crystal  functional  result
calcium fluoride (110) (Fm-3m) on top of Ba2BiSbO6 (01-12) (R-3)  ML-r2SCAN+rVV10 with HSE06 band edges  conduction band discontinuity ΔEc (positive if higher in CaF2) 2.38 eV
R-3 CaSnO3(01-12) on R-3c Al2O3(0001)  ML-r2SCAN+rVV10 with HSE06 band edges  conduction band discontinuity ΔEc (positive if higher in CaSnO3) -3.19 eV
Pnma BaH2(100) on Fddd Ag2SO4(011)  ML-r2SCAN+rVV10 with HSE06 band edges  conduction band discontinuity ΔEc (positive if higher in BaH2) 1.76 eV
Cs2Se3 (010) (Cmc21) on top of lead zirconate (001) (Pbam)  ML-r2SCAN+rVV10 with HSE06 band edges  conduction band discontinuity ΔEc (positive if higher in Cs2Se3) -1.24 eV
calcium metaniobate (100) (Pbcn) on top of hafnium oxide (110) (Fm-3m)  ML-r2SCAN+rVV10 with HSE06 band edges  conduction band discontinuity ΔEc (positive if higher in CaNb2O6) -0.90 eV
F-43m CdSe(110) on Pnma MgB4(101), fit 2  ML-r2SCAN+rVV10 with HSE06 band edges  conduction band discontinuity ΔEc (positive if higher in CdSe) -1.05 eV
magnesium bismuthate (110) (P42/mnm) on top of silica (001) (P41212)  ML-r2SCAN+rVV10 with HSE06 band edges  conduction band discontinuity ΔEc (positive if higher in Bi2MgO6) -5.60 eV
titanium cobalt antimonide (110) (F-43m) on top of ScNiSb (100) (F-43m), lattice match 3  ML-r2SCAN+rVV10 with HSE06 band edges  conduction band discontinuity ΔEc (positive if higher in TiCoSb) 0.46 eV
zirconia (110) (Fm-3m) on top of HZO (10-2) (P21) [ferroelectric hafnia (210)]  ML-r2SCAN+rVV10 with HSE06 band edges  conduction band discontinuity ΔEc (positive if higher in ZrO2) -0.58 eV
scandium chloride (0001) (R-3) on top of Nb2Se9 (010) (P-1)  ML-r2SCAN+rVV10 with HSE06 band edges  conduction band discontinuity ΔEc (positive if higher in ScCl3) 0.72 eV
Bi2Te2Se (0001) (R-3m) on top of Bi2GeO5 (100) (Cmc21), lattice match 2  ML-r2SCAN+rVV10 with HSE06 band edges  conduction band discontinuity ΔEc (positive if higher in Bi2Te2Se) -0.94 eV
Pa-3 SrN2O6(100) on I4/mmm Ba4As2O(001)  ML-r2SCAN+rVV10 with HSE06 band edges  conduction band discontinuity ΔEc (positive if higher in SrN2O6) -0.49 eV